AlSb (space group F-43m), Ti on Al's site by ML-r²SCAN+rVV10 with HSE06 band edges (remark: further charges may be stable) → (-1/0) defect level above the top of the valence band 1.11 eV
Sc6Te3Pd5W21 (space group Pmmn) by ML-DFT-r2SCAN → formation enthalpy -0.22 eV/atom
Sc₇In (space group Fm3̄m, cubic) by ML-DFT-r2SCAN → plasma frequency ωp 2.15 eV
(Mo,Ge)Ox-inserted amorphous SiO₂/HfO₂ (inserted cations: 75% Mo, 25% Ge) by ML-DFT-r2SCAN (remark: a learned potential made the glass; this method failed a lab check; the HfO2 is largely crystalline) → Vth change -0.200 V
body-centered cubic wolfram, dilute Ag impurity by ML-DFT-r2SCAN → solution energy relative to the elemental solute 2.68 eV
NiAuGe₄ (space group I4/mcm, tetragonal) by ML-DFT-r2SCAN → plasma frequency ωp 4.90 eV
Lu₁₁Y₅O₂₄ (space group C2, monoclinic) by ML-DFT-r2SCAN → total (electronic + ionic) dielectric constant 12.5
Ba₄LaBiTa₂O₁₂(1̄11) (space group P1, triclinic) by ML-DFT-r2SCAN → specific surface energy 0.88 J m-2
LaSc₂Mn₆Zn₂Si₄ (space group R3̄m, rhombohedral) by ML-DFT-r2SCAN → predicted bandgap 0.00 eV
SnO (001) (P4/nmm)/La₂SiO₅ (101̄) (P2₁/c) stack by ML-r²SCAN+rVV10 with HSE06 band edges → VBM of SnO relative to La₂SiO₅ 2.83 eV
VMoPt₄ (space group Pmmm, orthorhombic) by ML-DFT-r2SCAN (remark: without LO-TO splitting) → highest Γ-point phonon frequency 226 1/cm
Ba₆PtMgIn (space group P312, trigonal) by ML-DFT-r2SCAN → plasma frequency ωp 1.55 eV
Ba2CaSeO6 (space group Fm-3m) by ML-DFT-r2SCAN → r2SCAN high-frequency relative permittivity 3.85
Sr2YTa3O11 (space group Immm), (001) surface, from the bulk band edges by ML-DFT-HSE06 → VBM depth below vacuum 7.83 eV
Gd₁₆Bi₂O₂₇(101) (space group C2/m, monoclinic), from the bulk band edges by ML-DFT-r2SCAN → VBM depth below vacuum 4.89 eV
LiPtSb(110) (space group F4̄3m, cubic) by ML-r²SCAN+rVV10 → WF 4.26 eV
Co₀.₆₆Ag₀.₂₃C₀.₁₁ metallic glass by ML-DFT-r2SCAN (remark: a learned potential made the glass) → density 8.88 g/cm3
BaNiO₂ (space group Cmcm, orthorhombic), Sb_{O} by ML-DFT-HSE06 (remark: further charges may be stable) → (-1/0) defect level above the top of the valence band 1.41 eV
amorphous Si69Al25Ta6 oxide by ML-DFT-r2SCAN (remark: a learned potential made the glass) → formation energy E_f -2.95 eV/atom
RbNa₂OF (space group Pm3̄m, cubic) by ML-DFT-HSE06 → predicted bandgap 3.02 eV
FrLaNb2O7 (space group P4/mmm), Zr on La's site by ML-DFT-HSE06 (remark: further charges may be stable) → (-1/0) defect level above the top of the valence band 3.68 eV
FeCoP2 (space group I-4m2) by ML-r²SCAN, quasi-harmonic to first order → αV/3 at 300 K (r2SCAN) 7.9 10⁻⁶/K
Mg3Cr6Sb3AsSe18 (space group Pc) by ML-DFT-r2SCAN → G 27.6 GPa
Er₃TeSe (space group P2₁/m, monoclinic) by ML-DFT-HSE06 (remark: 4f levels left out) → predicted bandgap 0.00 eV
amorphous Ti30Zr28La24Al18 oxide by ML-r²SCAN with HSE06's shift (remark: a learned potential made the glass; this method failed a lab check) → predicted Tauc bandgap Eg 4.53 eV
Sc₂In₃As₂N₃(0001) (space group P3̄m1, trigonal) by ML-DFT-r2SCAN → WF 4.54 eV
interface between RhSn₂ and H-terminated diamond (100) by ML-DFT-r2SCAN → γ_int 0.95 J m-2
Cu11MgGa4 (space group Cmm2) by ML-DFT-r2SCAN → bulk modulus B 136 GPa
Sm₂Th₂UO₁₀ (space group R3̄m, rhombohedral) by ML-DFT-r2SCAN → G 82 GPa
GdZrO₄ (space group P1̄, triclinic) by ML-DFT-HSE06 → predicted bandgap 5.04 eV
CoPd₂Pt₂(103) (space group I4/mmm, tetragonal) by ML-DFT-r2SCAN → WF 5.00 eV
BaZrN₂ (space group P6₃/mmc, hexagonal) by ML-DFT-r2SCAN → predicted bandgap 0.40 eV